melt-quenched amorphous Ge₃₄Te₃₅S₃₁ | ML-r2SCAN+rVV10 (remark: a learned potential made the glass) | ΔE_form: -0.09 eV per atom
Ca2Y2Cu3 (space group I4) | ML-r2SCAN | unscreened plasma frequency: 2.85 eV
aluminum vanadium oxide Al₃VO₆ (space group P2), (010) face | ML-r2SCAN+U | ionization potential (IP): 5.36 eV
InMg₁₅Ge₁₆P₃₂ (space group P-4) | ML-HSE06 | formation energy from the elements: -0.33 eV per atom
rubidium scandium tin oxide RbSc₂SnO₂ (space group P-3m1) | ML-r2SCAN | estimated bandgap: 0.00 eV
intermetallic ErThPb(11-21) (space group P-62m) | ML-r2SCAN | r²SCAN adsorption energy of H: -1.17 eV
amorphous Ge39Zr35Ta26 oxide | ML-r2SCAN (remark: a learned potential made the glass) | low-frequency dielectric constant: 13.8
Hf (0001)/NaF (001) (rock salt type) interface | ML-r2SCAN+rVV10 with HSE06 band edges | n-type barrier height: 2.20 eV
CuSc₂LiRb₄P₄ (space group P-42m) | ML-r2SCAN+rVV10 | formation energy from the elements: -0.85 eV per atom
NaZn2(HAsO4)(AsO4) (space group P-1) | ML-r2SCAN | estimated bandgap: 3.56 eV
CdSe2O6F2 (space group P-3) | ML-r2SCAN | r2SCAN electronic dielectric constant: 2.57
NbTa₃Li₅NO₁₁ (space group P-1), N on the Nb site | ML-HSE06 (remark: further charges may be stable) | ε(0/+1) − Ev: 1.39 eV